All values below are estimates from a machine-learned model of what the named method would give, not calculations or measurements. Some random noise has been added.

The ML-predicted r2SCAN prediction for the segregation energy (best interface site versus semiconductor bulk, negative values favour pile-up) of a single Mn interstitial at an interface site in the Ir2Si (Co2Si type)/silicon(111) stack (remark: an idealized interface) is -1.2 eV.
When one As atom in place of a host Si atom located at the silicon(001)/Sc0.9Hf0.1O1.55 boundary (remark: an idealized interface; a learned potential made the glass) is treated with ML-predicted r2SCAN, the solute segregation energy (energy with the dopant at its preferred interface site less that with it in the semiconductor) is -0.38 eV.
As for the platinum/SiGe(110) interface with an interstitial B atom (remark: an idealized interface), the interfacial segregation energy with ML-predicted r2SCAN comes out at -2.4 eV.
At the ML-predicted r2SCAN level, the relaxed work of separation (impurity left on the energetically preferred surface) for cobalt aluminide (110) in contact with tungsten carbide-structured tantalum nitride (10-10) across an interface containing 2.6e14 O atoms per square centimetre (remark: not checked against measurements) is 1.1 J/m².
Density functional theory with ML-predicted r2SCAN+rVV10 puts the relaxed film-substrate work of separation for a layer of copper(111) on a substrate of molybdenum dioxide (010) with a sheet density of 2.5e14 P atoms per cm² sandwiched between them (remark: this method has passed no lab check, and failed one on pairs that react) at about 1.1 J/m².
The film-substrate work of separation (including relaxation, with the impurity remaining on the surface where it is more stable) that ML-predicted r2SCAN+rVV10 assigns to polar orthorhombic hafnia-structured hafnium oxide (100) covered first with 1.2e15 F atoms per square centimetre and then with indium(101) (remark: this method failed a lab check: a work of adhesion's change between two substrates) is 2.1 J/m².
In the ML-predicted HSE06 description of Ag on Si's site next to Ru on Si's site in zinc-blende SiGe (F-43m, an ordered alloy), the Eb (neutral defects, isolated defects minus complex) is about 0.8 eV.
When a complex of a substitutional Ta atom and Ni at an interstitial site in diamond-cubic germanium (#227) is treated with ML-predicted HSE06, the binding energy Eb (> 0 is attractive) for neutral pair from neutral constituents is 2.26 eV.
This section concerns molybdenum(110)/C-ended ditungsten carbide (110) with a sheet density of 3.8e14 H atoms per cm² between film and substrate (remark: this method has passed no lab check, and failed one on pairs that react), whose relaxed work of separation (cost per unit area of detaching the film, with the impurity on the more favourable face) in ML-predicted r2SCAN+rVV10 is 4.02 J/m².
The ML-predicted HSE06 value of the stepwise interstitial binding energy for the Al interstitial attached to the Sn2V cluster in silicon-I (remark: all defects neutral) is 4.1 eV.
The work of separation after relaxation that ML-predicted r2SCAN+rVV10 assigns to titanium nitride (001) on TiSi-ended pentatitanium trisilicide (0001) with O at a coverage of 0.63 ML where the two meet (remark: this method has passed no lab check, and failed one on pairs that react) is about 1.26 J/m².
The association energy (neutral pair from neutral constituents, positive = bound) for the chromium interstitial adjacent to the fluorine interstitial in zinc blende ZnTe, according to ML-predicted HSE06, is about 1.98 eV.
Method: ML-predicted HSE06; property: binding energy (positive if they attract) (between neutral defects); structure: the vacancy–Co complex (VZr–CoZr) in monoclinic zirconia; value: about -0.13 eV.
We report the ML-predicted HSE06 E_bind (neutral defects, positive = bound) for Te on As's site next to interstitial S in zinc-blende AlAs (F-43m) as 1.22 eV.
